Estimates for ideal, clean interfaces

According to surrogate r2SCAN+rVV10, Im-3m W(110) on P21/m Y2S3(10-1) (remark: this method failed a lab check: work of separation) has a work of separation of 1.51 J/m².

According to surrogate r2SCAN+rVV10, Ru(0001) [P63/mmc] on a FePd(101) [P4/mmm] substrate has a work of separation of 4.67 J/m².

At the surrogate r2SCAN+rVV10 level, Cr3C2(001) [Pnma] on a PbTiO3(100) [Pm-3m] substrate (remark: this method failed a lab check: work of separation) shows a work of separation of 3.22 J/m².

At the surrogate r2SCAN+rVV10 level, MgPd(100) [Pm-3m] on a ScTaO4(110) [P2/c] substrate (remark: this method failed a lab check: work of separation) shows a work of separation of 1.05 J/m².

At the surrogate r2SCAN+rVV10 level, Pb(111) [Fm-3m] on a KErS2(10-11) [R-3m] substrate (remark: this method failed a lab check: work of separation) shows a work of separation of 0.44 J/m².

At the surrogate r2SCAN+rVV10 level, Au(001) on Ti-ended Ti2AlC(0001) (211 MAX structure) (remark: this method has passed no lab check, and failed one on pairs that react) shows a work of separation of 4.38 J/m².

According to surrogate r2SCAN+rVV10, P63/mmc Pt2Si3(0001) on Cmcm NbB(010) has a work of separation of 4.58 J/m².

At the surrogate r2SCAN+rVV10 level, Be(0001) [P63/mmc] on a FeB(110) [Pnma] substrate shows a work of separation of 3.63 J/m².